Surrogate-model predictions

Task: estimate the ML-predicted HSE06 result for Se on N's site next to interstitial N in wurtzite GaN.
Answer: energy lowering upon pairing, Se_N(+1) + N_i(+1) → Se_N–N_i(+2) -1.78 eV

Task: estimate the ML-HSE06 result for a nearest-neighbor pair of scandium substituting for boron and carbon at a nitrogen site in bulk hexagonal BN (remark: shallow levels aren't counted).
Answer: +1/0 transition level relative to the CBM (downward) 4.74 eV

Q: What does ML-predicted HSE06 give for an interstitial Li atom adjacent to a single O interstitial in β-Ga2O3 (space group C2/m) (remark: shallow levels aren't counted)?
A: The +2/+1 thermodynamic level below the CBM is 3.21 eV.

Task: estimate the ML-estimated HSE06 result for a Bi_Si substitution paired with interstitial Li in diamond cubic Si (space group Fd-3m).
Answer: neutral binding energy 0.18 eV

Q: What does estimated HSE06 give for the Ag_Ge-Na_i pair in α-Ge (remark: shallow levels aren't counted)?
A: The thermodynamic 0/-1 level above the valence band is 0.31 eV.

Q: What does estimated HSE06 give for the 1NN complex of N at a site normally held by O with Sc at a site normally held by Hf in polar orthorhombic HfO2 (space group Pca21) (remark: shallow levels aren't counted)?
A: The thermodynamic +3/+2 level above the valence band is 1.34 eV.

Task: estimate the ML-estimated HSE06 result for substitutional Ni on the Zr sublattice next to Te on the O site in monoclinic ZrO2 (space group P21/c) (remark: shallow levels aren't counted).
Answer: transition level for -2/-3 relative to the VBM 4.92 eV

Q: What does surrogate r2SCAN give for Br substituting Si and migrating via a Si vacancy in CoSi2 (space group Fm-3m) (fluorite-type)?
A: The long-range migration barrier is 1.87 eV.

Q: What does surrogate HSE06 give for Ga on Al's site next to interstitial Ni in corundum (Al2O3) (remark: shallow levels aren't counted)?
A: The transition level above valence band (+2/+1) is 2.81 eV.

Task: estimate the ML-estimated r2SCAN result for Fe_Ga bound to a nearest-neighbour Ga vacancy carrying total charge -3 in zinc-blende GaAs.
Answer: activation energy for migration 1.97 eV

Q: What does ML-HSE06 give for an extra, interstitial cobalt atom beside carbon at a zinc site in zinc-blende ZnTe (remark: shallow levels aren't counted)?
A: The thermodynamic +3/+1 level above the valence band is 0.32 eV.

Task: estimate the ML-HSE06 result for a nearest-neighbor pair of Lu in place of one Hf atom and substitutional Ca on the Hf sublattice in Hf0.5Zr0.5O2 in hafnia's polar orthorhombic form, with Hf and Zr in alternate (001) planes.
Answer: binding energy (positive if they attract) (Ca_Hf(0) + Lu_Hf(-1) → Ca_Hf–Lu_Hf(-1)) 0.35 eV